* GeS(100)/K₂PtCl₄(100) junction: ML-r2SCAN+rVV10 (remark: this method failed a lab check) separation work 0.19 J m⁻²
* CaScZn₄ [Pmmm]: ML-r²SCAN shear modulus G 40.5 GPa
* YIn/AlP(110) interface: ML-r²SCAN areal energy density of the interface -0.36 J m⁻²
* Fm-3m NaF(100) on Fm-3m Li3Sb(111): ML-r2SCAN+rVV10 (remark: this method failed a lab check) separation work 0.58 J m⁻²
* Tm2ZrZn2Bi4Pd24 [Pmm2]: ML-r²SCAN free-carrier plasma frequency 2.88 eV
* MnHfO3 [R-3]: ML-r2SCAN+U and HSE06 static dielectric constant κ 16.5
* glassy Ge₃₂.₂Mg₁.₇O₆₆.₁: an ML model of a learned potential ρ_mass 3.15 g/cm^3
* Na₂MgSc₄Si₈O₂₄ [P1̄]: ML-r²SCAN E_form -3.22 eV per atom
* Ba₂TaN₃ [C2/c], Ta_Ba center, in the growth that favours it most: ML-r2SCAN with HSE06 band edges (remark: further charges may be stable) formation energy for EF in the middle of the band gap 1.34 eV
* MgSn₇Se₂S₆ [F4̄3m], (100) facet, from the bulk band edges: ML-HSE06 VBM depth below vacuum 4.65 eV
* BaSrGa3Bi [R-3m]: ML-r2SCAN+rVV10 E_form -0.65 eV per atom
* InAl₂P₃ [Cc], Zn_In center: ML-r2SCAN with HSE06 band edges (remark: further charges may be stable) acceptor level (0/−) above Ev 0.10 eV
* BeSiAs₂ [I4̄2d], P_Si center: ML-DD-RSH-CAM (remark: further charges may be stable) donor level (+/0) above Ev 1.39 eV
* Zr/AlGaSb₂(001) interface: ML-r²SCAN areal energy density of the interface -0.66 J m⁻²
* SnMo3Pt2O15 [P-1], temperature: 300: ML-r²SCAN lattice contribution to the thermal conductivity at 300 K (directional average, single isotope per element, r2SCAN + BTE) 6.4 W m-1 K-1
* MgAg₂F₈ [I422], silver–magnesium anti-site defect pair, charge: 0: ML-r²SCAN formation energy of a close antisite pair 1.51 eV